Estimated by a model fitted to DFT

formula  space group  case  theory  result
zinc-blende GaP  F-43m  Cu on Ga's site next to S on P's site  ML-estimated HSE  E_bind (isolated defects minus complex) for EF at the VBM 0.55 eV
cubic Sc2O3  Ia-3  Ba on Sc's site next to Zn on Sc's site  estimated HSE  E_bind (isolated defects minus complex) for EF at the CBM 0.11 eV
A-lanthanum oxide  -  nearest-neighbor Si_{La}–Feᵢ pair  estimated HSE  E_bind (isolated defects minus complex) for EF at the CBM 1.14 eV
zinc-blende gallium arsenide  F4̄3m, No. 216  nearest-neighbor B_{Ga}–S_{As} pair  surrogate HSE  E_bind (isolated defects minus complex) for EF at the VBM -0.27 eV
alpha-quartz silica  P3₂21, No. 154  nearest-neighbor K_{Si}–Zr_{Si} pair  estimated HSE  E_bind (isolated defects minus complex) for K_{Si}′ + Zr_{Si}× -> (K_{Si}-Zr_{Si})′ 1.14 eV
CuAu-I ordered InGaAs2  P-4m2  Sr on In's site next to a vacancy of Ga, an ordered alloy  ML-HSE  E_bind (isolated defects minus complex) for Sr_{In}′ + V_{Ga}′ -> (Sr_{In}-V_{Ga})′′ 0.24 eV
2H-molybdenum disulfide  P6₃/mmc, No. 194  nearest-neighbor N_{S}–Oᵢ pair  ML-predicted HSE  E_bind (isolated defects minus complex) for N_{S}′ + Oᵢ× -> (N_{S}-Oᵢ)′ 0.48 eV
2H-aluminum nitride  -  nearest-neighbor Cl_{N}–Hf_{Al} pair  ML-estimated HSE  E_bind (isolated defects minus complex) for Cl_{N}× + Hf_{Al}• -> (Cl_{N}-Hf_{Al})• 1.27 eV
cubic indium phosphide  F4̄3m, No. 216  nearest-neighbor Y_{In}–V_{P} pair  ML-HSE  E_bind (isolated defects minus complex) for EF at midgap 0.3 eV
bixbyite In2O3  Ia-3  B on In's site next to Zn on In's site  ML-estimated HSE  E_bind (isolated defects minus complex) for B_{In}• + Zn_{In}• -> (B_{In}-Zn_{In})•• 0.4 eV
2H-WS2  P63/mmc  Fe on W's site next to Se on S's site  surrogate HSE  E_bind (isolated defects minus complex) for Fe_{W}× + Se_{S}× -> (Fe_{W}-Se_{S})× 0.01 eV
diamond cubic silicon  Fd3̄m, No. 227  nearest-neighbor Bi_{Si}–Coᵢ pair  estimated HSE  E_bind (isolated defects minus complex) for EF at the CBM 0.24 eV
alpha-alumina  R3̄c, No. 167  nearest-neighbor F_{O}–Fe_{Al} pair  ML-estimated HSE  E_bind (isolated defects minus complex) for neutral pair from neutral constituents 4.64 eV
HfSiO4  I41/amd  vacancy of Hf next to interstitial vanadium (V, which isn't a vacancy)  ML-HSE  E_bind (isolated defects minus complex) for V_{Hf}′′′′ + vanadiumᵢ× -> (V_{Hf}-vanadiumᵢ)′′′′ 1.77 eV
anatase titanium dioxide  -  nearest-neighbor F_{O}–Cᵢ pair  ML-estimated HSE  E_bind (isolated defects minus complex) for F_{O}• + Cᵢ× -> (F_{O}-Cᵢ)• 0.2 eV
h-BN  P63/mmc  Mn on B's site next to interstitial Ni  surrogate HSE  E_bind (isolated defects minus complex) for neutral pair from neutral constituents 2.02 eV
tetragonal SrTiO3  I4/mcm  Re on Sr's site next to interstitial N  ML-predicted HSE  E_bind (isolated defects minus complex) for Re_{Sr}• + Nᵢ′ -> (Re_{Sr}-Nᵢ)× 1.07 eV
4H-silicon carbide  -  nearest-neighbor Sb_{C}–Oᵢ pair  estimated HSE  E_bind (isolated defects minus complex) for neutral pair from neutral constituents 0.72 eV
cubic boron arsenide  -  nearest-neighbor Fe_{B}–Asᵢ pair  estimated HSE  E_bind (isolated defects minus complex) for neutral pair from neutral constituents 2.01 eV
monoclinic hafnium oxide  P2₁/c, No. 14  nearest-neighbor Fᵢ–Liᵢ pair  ML-HSE  E_bind (isolated defects minus complex) for Fᵢ′ + Liᵢ′ -> (Fᵢ-Liᵢ)′′ 0.16 eV
HZO (HfZrO₄)  Pc, No. 7  nearest-neighbor S_{O}–Naᵢ pair, ordered alloy phase  ML-HSE  E_bind (isolated defects minus complex) for Fermi level at the host's own trapped hole's level -1.03 eV
gallium antimonide-I  -  nearest-neighbor F_{Sb}–Nᵢ pair  ML-estimated HSE  E_bind (isolated defects minus complex) for F_{Sb}•• + Nᵢ′ -> (F_{Sb}-Nᵢ)• 1.66 eV
sinoite (disilicon dinitride oxide)  -  nearest-neighbor Te_{N}–V_{N} pair  ML-HSE  E_bind (isolated defects minus complex) for Te_{N}• + V_{N}× -> (Te_{N}-V_{N})• 1.16 eV
diamond-cubic Ge  Fd-3m  Pt on Ge's site next to interstitial O  ML-predicted HSE  E_bind (isolated defects minus complex) for neutral pair from neutral constituents 0.54 eV
C  Fd-3m  interstitial Cl next to interstitial Ni  estimated HSE  E_bind (isolated defects minus complex) for Clᵢ• + Niᵢ× -> (Clᵢ-Niᵢ)• 1.54 eV
rhombohedral LaAlO3  R-3c  Ba on Al's site next to a vacancy of Al  surrogate HSE  E_bind (isolated defects minus complex) for neutral pair from neutral constituents 2.1 eV
IGZO (InGaZnO₄)  P2/m, No. 10  nearest-neighbor Mn_{In}–P_{O} pair, ordered alloy phase  ML-predicted HSE  E_bind (isolated defects minus complex) for Mn_{In}× + P_{O}× -> (Mn_{In}-P_{O})× 0.52 eV
wurtzite gallium nitride  P6₃mc, No. 186  nearest-neighbor Cd_{Ga}–Zn_{Ga} pair  surrogate HSE  E_bind (isolated defects minus complex) for EF at the CBM -0.49 eV
2H-tungsten diselenide  -  nearest-neighbor In_{W}–N_{Se} pair  ML-predicted HSE  E_bind (isolated defects minus complex) for neutral pair from neutral constituents 0.41 eV
fluorite calcium fluoride  -  nearest-neighbor Si_{F}–Beᵢ pair  ML-estimated HSE  E_bind (isolated defects minus complex) for Si_{F}′′ + Beᵢ× -> (Si_{F}-Beᵢ)′′ 0.73 eV
beta-gallium oxide  -  nearest-neighbor N_{O}–P_{O} pair  estimated HSE  E_bind (isolated defects minus complex) for Fermi level at the host's own trapped hole's level -1.59 eV
monoclinic ZrO2  P21/c  Al on Zr's site next to Ta on Zr's site  ML-predicted HSE  E_bind (isolated defects minus complex) for neutral pair from neutral constituents 4 eV